A fitted model's guesses for possibly hypothetical materials.

compound; space group; functional; estimated VBM–CBM gap [eV]
Co10Bi5Sb2N3; #194; ML-r²SCAN; 0.00